1. C20H14N2O2 [P2_1/c]: ML-r²SCAN+rVV10 electron effective mass 4.7 m_e
2. KTlBr4 [Pnma]: ML-r²SCAN+rVV10 electron effective mass 0.64 m_e
3. ZrHI3 [Ima2]: ML-r²SCAN electron effective mass 2.19 m_e
4. RbTlBeBr4 [P2_1/m]: ML-r²SCAN+rVV10 electron effective mass 0.81 m_e